None of the values below was calculated or measured; each is a machine-learned estimate of what the named method would yield. Some random noise has been added.

The segregation energy per dopant atom for a single Co interstitial at the interface of Ir2Si (Co2Si type) on SiGe(001) (remark: an idealized interface), according to ML-predicted r2SCAN, is about -2.2 eV.
ML-predicted r2SCAN | a single Pt interstitial at the Si(001) face beneath a layer of TiB (remark: an idealized interface) | segregation energy (dopant energy at the best interface site minus that inside the semiconductor) | -3.4 eV
At the ML-predicted r2SCAN level, the bulk-to-interface transfer energy (dopant energy at the best interface site minus that in the semiconductor) for the amorphous Y2O3/SiGe(001) interface with a single Te atom replacing Si (remark: an idealized interface; a learned potential made the glass) is -1.7 eV.
ML-predicted r2SCAN puts the segregation energy (energy change on moving the dopant from inside the semiconductor to its most stable interface site) for one Fe atom in an interstitial position at the interface of Hf2Ni (relaxed from COD 1524523) on Si(001) (remark: an idealized interface) at -2.6 eV.
